Crystal	Space group	Case	Functional	Remark	Result
CsIBr	I4/mmm	-	ML-r2SCAN+rVV10 shifted to the HSE06 gap	-	c-axis refractive index at 589 nm 3.10
BaNbO6U	P-31c	-	ML-r2SCAN+U shifted to the HSE06 gap	-	long-wavelength birefringence 0.165
Ca2NiRh3Sn4	P-4m2	-	ML-DFT-r2SCAN	-	electronic density of states N(EF) with SO coupling 0.642 per eV per atom
Mo3CoPtN	P213	-	ML-DFT-r2SCAN	-	volume-normalised absorption cross-section of a small spherical particle in water over 700–1350 nm 2.72 μm²/μm³
GaMg2Ti	P4/mmm	-	ML-DFT-r2SCAN	-	quasi-static Q_LSPR (−ε1/ε2) at 633 nm 0.05
GdMgRh2	P4/mmm	-	ML-DFT-r2SCAN	-	ε2^inter(1.5 eV) 22.9
La2Ir	Fm-3m	-	ML-DFT-r2SCAN	-	DOS at EF 0.96 per eV per atom
PdAsO	P21/c	-	ML-DFT-r2SCAN	-	atomization energy per atom 3.92 eV per atom
Ge4Lu3Pt2	I4/m	-	ML-DFT-r2SCAN	-	elastic stiffness constant C12 82 GPa
MnGeSe	P21/c	(100) surface, from the bulk band edges	ML-DFT-r2SCAN	-	electron affinity χ 4.54 eV
RbLi3(O2)2	C2/m	-	ML-r2SCAN+U	-	elastic stiffness constant C66 27.5 GPa
AlAu5Ge	P4/mmm	-	ML-DFT-r2SCAN	-	ε2^inter(0.75 eV) 47.7
Cs2H2Se	C2/c	-	ML-r2SCAN + spin-orbit coupling	-	conduction-band spin-splitting coefficient α 0.0000 eV Å
SrYZn2Ga2	P-3m1	-	ML-DFT-r2SCAN	-	elastic stiffness constant C11 145 GPa
Y6Si2SbS3	C2/m	-	ML-r2SCAN+rVV10	-	elastic modulus (E) 129 GPa
S3SnSr	Pnma	-	ML-r2SCAN + spin-orbit coupling	-	Eg (r2SCAN+SOC) 1.13 eV
PtMo4Rh5	Pmmm	-	ML-DFT-r2SCAN	-	solar absorptivity of the opaque material 27.6 %
S2Ti3	I4/mmm	-	ML-optB86b-vdW	-	total magnetic moment per atom 0.000 μ_B/atom
Li3Mn4RbS12Sc4	P2_1/c	-	ML-r2SCAN+rVV10 shifted to the HSE06 gap	-	linear absorption coefficient (direct transitions, 589 nm) 0.0 per μm
AgMnScZn	F-43m	-	ML-DFT-r2SCAN	-	elastic modulus (E) 83 GPa
CsTe2Y	I4/mcm	-	ML-HSE06+D3	-	V/N 39.7 A^3/atom
LaY2Ni9	R-3m	-	ML-DFT-r2SCAN	-	ε2^inter(0.5 eV) 79
Co4GeO8V	C2/m	-	ML-r2SCAN+U	-	sound velocity vT (shear mode) 3.51 km s⁻¹
Tm2Fe2Ge2TeS	R3m	-	ML-DFT-r2SCAN	4f moments left out	magnitude of the spin polarisation P at the Fermi energy 0.9 %